Machine-learning estimates, not calculations

the ferric oxide (011̄2) (R3̄c)/calcium pyrotantalate (100) (Fd3̄m) interface was studied in ML-predicted r2SCAN+rVV10, where its work of separation equals 1.28 J/m². Within ML-predicted r2SCAN+rVV10, I4/mcm Mo2B(001) on Fm-3m Ir2P(100) is found to have a work of separation of 6.69 J/m². the scandium monosulfide (100) (Fm3̄m)/silicon diselenide (110) (Ibam) interface was studied in ML-predicted r2SCAN+rVV10 (remark: this method failed a lab check: work of separation), where its work of separation equals 0.31 J/m². Pnnm FeP2(001) on R-3 CaMgC2O6(10-11) was studied in ML-predicted r2SCAN+rVV10, where its work of separation equals 0.79 J/m². P-3m1 Pr2O2S(0001) on R-3m GaGeTe(0001) was studied in ML-predicted r2SCAN+rVV10, where its work of separation equals 0.42 J/m². Pnnm RuP2(010) on I-42d SiO2(101) was studied in ML-predicted r2SCAN+rVV10, where its work of separation equals 1.78 J/m². Within ML-predicted r2SCAN+rVV10, the TaNi₂ (001) (I4/mmm)/Cu₂SnTe₃ (101) (Imm2) interface is found to have a work of separation of 2.51 J/m². Within ML-predicted r2SCAN+rVV10, P21/c As2S3(010) on P4/mmm K2PdCl4(201) is found to have a work of separation of 0.19 J/m².